hexagonal PtSb(10-11)/antifluorite Na2Te(111) was studied in ML-r²SCAN+rVV10 with HSE06 band edges (remark: this method failed a lab check), where its n-type SBH equals 1.09 eV.
Within ML-r²SCAN+rVV10 with HSE06 band edges, I41/amd Zr9S2(110) on Pm-3m K3OI(110) (remark: this method failed a lab check) is found to have an n-type SBH of 0.11 eV.
CrB-type NiB(111)/Rb2GeCl6(110) (Fm-3m) was studied in ML-r²SCAN+rVV10 with HSE06 band edges (remark: this method failed a lab check), where its n-type SBH equals 0.35 eV.
body-centered cubic K(100)/orthorhombic AlGaN2(110) [wurtzite (10-10)], fit 2 was studied in ML-r²SCAN+rVV10 with HSE06 band edges (remark: this method failed a lab check), where its n-type SBH equals 1.41 eV.
tetragonal NbP(103)/B1 LiF(100), fit 2 was studied in ML-r²SCAN+rVV10 with HSE06 band edges (remark: this method failed a lab check), where its n-type SBH equals 5.58 eV.
Within ML-r²SCAN+rVV10 with HSE06 band edges, Pmmn CuTe(001) on P63mc BeO(0001)B, fit 2 (remark: this method failed a lab check) is found to have an n-type SBH of 5.58 eV.
hexagonal PtSn(10-11)/monoclinic Bi2In4S9(001) was studied in ML-r²SCAN+rVV10 with HSE06 band edges (remark: this method failed a lab check), where its n-type SBH equals 0.72 eV.
Within ML-r²SCAN+rVV10 with HSE06 band edges, trigonal Ti6O(10-10)/trigonal SrMg2Sb2(10-11) (remark: this method failed a lab check) is found to have an n-type SBH of 0.22 eV.
Within ML-r²SCAN+rVV10 with HSE06 band edges, cubic ScPt3(110)/tetragonal SnO2(100) (remark: this method failed a lab check) is found to have an n-type SBH of -0.17 eV.
CsCl-type TbMg(100)/4H SiC(10-10) was studied in ML-r²SCAN+rVV10 with HSE06 band edges (remark: this method failed a lab check; 4f levels left out), where its n-type SBH equals 1.71 eV.
Within ML-r²SCAN+rVV10 with HSE06 band edges, orthorhombic perovskite SrRuO3(100)/hexagonal AlN(11-20) (remark: this method failed a lab check) is found to have an n-type SBH of 3.78 eV.
Within ML-r²SCAN+rVV10 with HSE06 band edges, orthorhombic Y4C5(100)/α-GaF3(0001), fit 2 (remark: this method failed a lab check) is found to have an n-type SBH of 0.60 eV.
cubic FeCo(110)/rhombohedral La4Ti3O12(10-14) was studied in ML-r²SCAN+rVV10 with HSE06 band edges (remark: this method failed a lab check), where its n-type SBH equals 0.93 eV.
Within ML-r²SCAN+rVV10 with HSE06 band edges, orthorhombic PtGe2(010)/monoclinic BeP2(110) (remark: this method failed a lab check) is found to have an n-type SBH of 0.87 eV.
cubic FeRh(110)/cubic Rb2Te(111), fit 2 was studied in ML-r²SCAN+rVV10 with HSE06 band edges (remark: this method failed a lab check), where its n-type SBH equals 0.30 eV.
Within ML-r²SCAN+rVV10 with HSE06 band edges, orthorhombic TiSi(110)/monoclinic As2Te3(001) (remark: this method failed a lab check) is found to have an n-type SBH of 0.19 eV.
MAX-phase Ti2GaN(0001)/orthorhombic ScAlN2(010) [wurtzite (10-10)] was studied in ML-r²SCAN+rVV10 with HSE06 band edges (remark: this method failed a lab check), where its n-type SBH equals 1.44 eV.
Within ML-r²SCAN+rVV10 with HSE06 band edges, face-centered cubic Pd(111)/orthorhombic Sb2Se3(100) (remark: this method failed a lab check) is found to have an n-type SBH of 0.71 eV.
orthorhombic NiSi(111)/orthorhombic MgB7(010) was studied in ML-r²SCAN+rVV10 with HSE06 band edges (remark: this method failed a lab check), where its n-type SBH equals 1.14 eV.
cubic TiW(110) [bcc (110)]/tetragonal AgInS2(101) was studied in ML-r²SCAN+rVV10 with HSE06 band edges (remark: this method failed a lab check), where its n-type SBH equals 0.07 eV.
Within ML-r²SCAN+rVV10 with HSE06 band edges, FeB-type TiB(001)/trigonal CaMg2Bi2(0001) (remark: this method failed a lab check) is found to have an n-type SBH of 0.39 eV.
trigonal Ti2O(0001)/cubic BAs(110) was studied in ML-r²SCAN+rVV10 with HSE06 band edges (remark: this method failed a lab check), where its n-type SBH equals 1.23 eV.
tetragonal FePt(001)/tetragonal BiOCl(001) was studied in ML-r²SCAN+rVV10 with HSE06 band edges (remark: this method failed a lab check), where its n-type SBH equals -0.30 eV.
Within ML-r²SCAN+rVV10 with HSE06 band edges, face-centered cubic Au(111)/palmierite-type Ba3V2O8(01-12) (remark: this method failed a lab check) is found to have an n-type SBH of 2.39 eV.
Within ML-r²SCAN+rVV10 with HSE06 band edges, P63/mmc Er(0001) on F-43m GaN(110) (remark: this method failed a lab check; 4f levels left out) is found to have an n-type SBH of 0.84 eV.
P6/mmm YSi2(11-20) on P4mm PbTiO3(100) was studied in ML-r²SCAN+rVV10 with HSE06 band edges (remark: this method failed a lab check), where its n-type SBH equals 0.35 eV.
trigonal SiTe2(0001)/cubic InP(111)A, fit 4 was studied in ML-r²SCAN+rVV10 with HSE06 band edges (remark: this method failed a lab check), where its n-type SBH equals 0.93 eV.
monoclinic Nb2Se(100)/orthorhombic AlGaN2(110) [wurtzite (10-10)], fit 3 was studied in ML-r²SCAN+rVV10 with HSE06 band edges (remark: this method failed a lab check), where its n-type SBH equals 1.89 eV.
orthorhombic Ni2Si(001)/orthorhombic CsO(011) was studied in ML-r²SCAN+rVV10 with HSE06 band edges (remark: this method failed a lab check), where its n-type SBH equals 2.54 eV.
Within ML-r²SCAN+rVV10 with HSE06 band edges, CaF2-type NiSi2(110)/tetragonal Ag2BaGeS4(001) (remark: this method failed a lab check) is found to have an n-type SBH of 0.79 eV.
Within ML-r²SCAN+rVV10 with HSE06 band edges, face-centered cubic Pt(111)/rock-salt NiO(100) (remark: this method failed a lab check) is found to have an n-type SBH of 2.98 eV.
Within ML-r²SCAN+rVV10 with HSE06 band edges, orthorhombic RuB2(100)/cubic Pr2O3(110) (remark: this method failed a lab check; 4f levels left out) is found to have an n-type SBH of 1.66 eV.